Estimates, from a fitted model

ML-estimated forbidden gap [electron-volts]
Pb₀.₉₆Ca₀.₀₄BiO₂Cl (I4/mmm) 2.57
Sn₀.₆₁Ca₀.₃₉S (Fm3̄m) 1.39
Al₁₀Hg₂Se₁₇ 2.62
B₃Se₄ 2.30
TlSb3S4.92O0.08 1.68
Al₂GeLi₂Se₆ 2.82
KLiMoO4 4.43
Co₃Te₀.₉Bi₀.₁O₆ 2.21
Ba₀.₄Mg₀.₆Li₂SnS₄ 2.87
AlBiS₉Y₄ 1.97
DyRbTe₃Zn 1.75
Na3H7Os0.7Ru0.3 3.20
SrTe0.99Sc0.01O3 3.67
EuLaS3 1.51
FNSn 2.63
Cu₈S₁₂SnTi₃ 1.13
Na₂.₉K₀.₁SbS₃ 2.62
AsITe 1.28
Mo₀.₉₇Cr₀.₀₃Se₂ 1.39
Na0.94Ag0.06Cl 6.53
Bi₃I₂LiO₄ 2.41
Gd2Be2GeS7 2.96
Tm2CaO4 (Fd-3m) 5.66
Cu₁.₉₂Zn₀.₉₈Ge₀.₁₈Si₀.₈₅Se₃.₈S₀.₂ 1.96
Sr5Ir2O9(O2) (C2/c) 0.96
InK₃P₂ 1.35
Al₂Br₃ 3.31
GaN0.9999C0.0001 3.37
Ca₂O₆WZn 3.61
HgS₇Sb₄ 1.63
CdFeGaSe₄ 1.77